Approximate values from a learned model for known or invented materials.

| Crystal | Space group | System | Method | Lattice contribution to thermal conductivity in the isotopically pure limit [W/m-K] |
|---|---|---|---|---|
| Mo$_4$Lu$_5$O$_{18}$F$_3$ | P4$_1$2$_1$2, tetragonal | at a temperature of 300 K | ML-r²SCAN | 1.9 |